BaMg2V2O8 [I-42d] was studied in ML-r²SCAN, where its largest gap in the vibrational density of states (VDOS) equals 252 1/cm.